A fitted model's guesses for materials that may not exist:

GaAs/Zn0.75Cd0.25S0.4375Se0.5625 on Si(001) / ML-HSE06 + spin-orbit coupling (remark: this method failed a lab check) / valence band lineup (GaAs measured from Zn0.75Cd0.25S0.4375Se0.5625) 1.12 eV
In0.6875Ga0.3125As0.75P0.25/AlAs on GaAs(110) / ML-HSE06 + spin-orbit coupling (remark: this method failed a lab check) / valence band lineup (In0.6875Ga0.3125As0.75P0.25 measured from AlAs) 0.72 eV
In0.0625Al0.9375P/GaAs0.8125P0.1875 interface, coherently strained to (110)-oriented Ge / ML-HSE06 + spin-orbit coupling (remark: this method failed a lab check) / valence band lineup (In0.0625Al0.9375P measured from GaAs0.8125P0.1875) -0.85 eV
Hg0.3125Cd0.6875Se/AlAs0.25Sb0.75 interface, coherently strained to (001)-oriented ZnTe / ML-HSE06 + spin-orbit coupling (remark: this method failed a lab check) / valence band lineup (Hg0.3125Cd0.6875Se measured from AlAs0.25Sb0.75) -0.75 eV